# Output of a DFT surrogate for real and hypothetical materials (not first-principles results)

When K2O6PbTe [R3, rhombohedral] is calculated with ML-HSE, the electronic dielectric constant is 3.27.